Q: What does ML-r2SCAN+rVV10 give for a neutral I vacancy in KBa4NaPb2I4 [Pnnm] (I-rich)?
A: The defect formation enthalpy ΔH_f is 3.76 eV.

Task: estimate the ML-r²SCAN result for the point defect V_{Cd}[0] in BaMg2Cd4 [I4/mmm, no. 139] (Cd-rich limit).
Answer: defect formation enthalpy ΔH_f 0.68 eV

Task: estimate the ML-r2SCAN+U result for a neutral Ni vacancy in GdNiO3 [Pnma] (Ni-rich).
Answer: defect formation enthalpy ΔH_f 4.30 eV

Q: What does ML-r2SCAN+rVV10 give for the point defect V_{Te}[0] in LiBiTeS [P21/m, no. 11] (Te-rich limit)?
A: The defect formation enthalpy ΔH_f is 1.74 eV.

Q: What does ML-r2SCAN+rVV10 give for the point defect V_{Ge}[0] in Zn15Ge [P-6m2, no. 187] (Ge-rich limit)?
A: The defect formation enthalpy ΔH_f is 0.01 eV.

Task: estimate the ML-r²SCAN result for a neutral La vacancy in La2Ta3InCu3Si5 [R-3m] (La-rich).
Answer: defect formation enthalpy ΔH_f 3.98 eV

Task: estimate the ML-r²SCAN result for a neutral Ge vacancy in La2Ru2Ge2C [C2/m] (Ge-rich).
Answer: defect formation enthalpy ΔH_f 3.05 eV

Task: estimate the ML-r²SCAN result for a neutral O vacancy in YBiAl2O6 [R3] (O-rich).
Answer: defect formation enthalpy ΔH_f 5.52 eV